ML-r2SCAN+rVV10 predicts that amorphous 25.2Al2O3–42.2SiO2–10.9B2O3–21.8GeO2 (mol%) (remark: a learned potential made the glass) has a per-atom formation energy of -2.72 eV per atom.
ML-r2SCAN+rVV10 predicts that amorphous Cu65Al35 oxynitride with 18% N (remark: a learned potential made the glass) has a per-atom formation energy of -1.72 eV per atom.
ML-r2SCAN+rVV10 predicts that amorphous Ti22Se78 (remark: a learned potential made the glass) has a per-atom formation energy of -0.59 eV per atom.
ML-r2SCAN+rVV10 predicts that amorphous Zr46Cu35Nb19 oxide (remark: a learned potential made the glass) has a per-atom formation energy of -2.89 eV per atom.
ML-r2SCAN+rVV10 gives amorphous Si56H11N12Ni21 (2.040 g/cc) (remark: a learned potential made the glass) a per-atom formation energy of -0.11 eV per atom.
ML-r2SCAN+rVV10 predicts that amorphous 66.7Al2O3–25BaO–8.3SiO2 (mol%) (remark: a learned potential made the glass) has a per-atom formation energy of -3.25 eV per atom.
ML-r²SCAN gives amorphous W51Co22P27 (remark: a learned potential made the glass) a per-atom formation energy of -0.02 eV per atom.
ML-r²SCAN predicts that amorphous Si65Ti15P20 (remark: a learned potential made the glass) has a per-atom formation energy of -0.03 eV per atom.
ML-r2SCAN+rVV10 gives amorphous 80Nb2O5–20Ta2O5 (mol%) (remark: a learned potential made the glass) a per-atom formation energy of -2.88 eV per atom.
ML-r2SCAN+rVV10 gives amorphous Ga10Al11Te54S25 (remark: a learned potential made the glass) a per-atom formation energy of -0.34 eV per atom.
ML-r2SCAN+rVV10 predicts that amorphous 36.1Al2O3–63.9ZnO (mol%) (remark: a learned potential made the glass) has a per-atom formation energy of -2.53 eV per atom.
ML-r2SCAN+rVV10 gives amorphous Ge46Se35Te19 (remark: a learned potential made the glass) a per-atom formation energy of -0.06 eV per atom.
ML-r2SCAN+rVV10 predicts that amorphous Zr39P32Hf29 oxide (remark: a learned potential made the glass) has a per-atom formation energy of -3.29 eV per atom.
ML-r2SCAN+rVV10 gives amorphous As26Sb27Te47 (remark: a learned potential made the glass) a per-atom formation energy of 0.06 eV per atom.
ML-r2SCAN+rVV10 gives amorphous 58B2O3–32Nb2O5–10Al2O3 (mol%) (remark: a learned potential made the glass) a per-atom formation energy of -2.67 eV per atom.
ML-r2SCAN+rVV10 predicts that amorphous La56Bi29Mg15 oxide (remark: a learned potential made the glass) has a per-atom formation energy of -2.83 eV per atom.